Values estimated by a neural network for possibly hypothetical materials:

[ML-DFT (r2SCAN)] Fe₃Ga₁₅Y₅Si₂ [P1]: shear modulus = 51 GPa
[ML-DFT (r2SCAN)] Mg2InGa8 [P4/mmm]: shear modulus = 9.9 GPa
[ML-DFT (r2SCAN)] Ca4MgAuTi2 [R-3m]: shear modulus = 18.3 GPa
[ML-DFT (r2SCAN)] Hf₄ZrFe₂Si₂Ni₉Pt₁₈ [R3m]: shear modulus = 91 GPa
[ML-DFT (r2SCAN)] Ra6CaNi2Mo3O18 [I4/m]: shear modulus = 62 GPa
[ML-r2SCAN+rVV10] Zn₇V₈CuSe₈S₈ [Cm]: shear modulus = 31.7 GPa
[ML-DFT (r2SCAN)] FePt6Ge [P4/mmm]: shear modulus = 69 GPa
[ML-r2SCAN+rVV10] YBr3 [R-3]: shear modulus = 7.0 GPa
[ML-DFT (r2SCAN)] Ni₁₃CoGaLa [Im3̄m]: shear modulus = 77 GPa
[ML-DFT (r2SCAN)] VPb₂O₂ [P3̄m1]: shear modulus = 22.3 GPa
[ML-r2SCAN+U] VTi₂FeO₆ [P1]: shear modulus = 75 GPa
[ML-DFT (r2SCAN)] Ag₂₀Ga₆Ca₅Sr₄ [P4/nmm]: shear modulus = 21.7 GPa
[ML-DFT (r2SCAN)] Ba4Sr2Y3Zn6Mo3 [P4mm]: shear modulus = 17.6 GPa
[ML-DFT (r2SCAN)] Ru₃Y₁₄O₁₁ [Amm2]: shear modulus = 66 GPa
[ML-DFT (r2SCAN)] InCoBaH₂ [P6₃/mmc]: shear modulus = 27.0 GPa
[ML-DFT (r2SCAN)] MoBiCaNaO₆ [C2]: shear modulus = 21.7 GPa
[ML-DFT (r2SCAN)] Cr6RuIr5 [Immm]: shear modulus = 131 GPa
[ML-DFT (r2SCAN)] TiAu8Zn2 [C2/m]: shear modulus = 29.7 GPa
[ML-r2SCAN+U] Pd₃In₄TiZr₂Ba₂O₁₈ [P1̄]: shear modulus = 66 GPa
[ML-r2SCAN+rVV10] Mn₃Hf₆Ba₃Te₁₇ [P4̄2m]: shear modulus = 19.8 GPa
[ML-DFT (r2SCAN)] Ge₂Fe₃Al [P6₃/mmc]: shear modulus = 81 GPa
[ML-DFT (r2SCAN)] RuScGe₂ [Pbam]: shear modulus = 78 GPa
[ML-DFT (r2SCAN)] Al₃Sc₆Y₂YbTe₄ [C2/m]: shear modulus = 39.4 GPa
[ML-r2SCAN+U] Ca4Mg8Mn3VF32 [P1]: shear modulus = 36.0 GPa
[ML-DFT (r2SCAN)] PtAl₉Zr [P2₁/c]: shear modulus = 50 GPa
[ML-r2SCAN+rVV10] Ca₅Ge₁₄Pd₃Pb [Fmm2]: shear modulus = 26.4 GPa
[ML-r2SCAN+rVV10] Bi₅Sr₈Sb [I4̄]: shear modulus = 16.5 GPa
[ML-r2SCAN+rVV10] Cu14S [P4/nmm]: shear modulus = 46.9 GPa
[ML-r2SCAN+rVV10] EuBr₃ [Cmcm]: shear modulus = 12.8 GPa
[ML-r2SCAN+U] Fe₂TaMg₄SbO₁₂ [P2₁/m]: shear modulus = 95 GPa
[ML-DFT (r2SCAN)] Zr2Ni2Te4As [P-31m]: shear modulus = 19.9 GPa
[ML-DFT (r2SCAN)] Pd₂Li₃H₄ [I4/mmm]: shear modulus = 39.9 GPa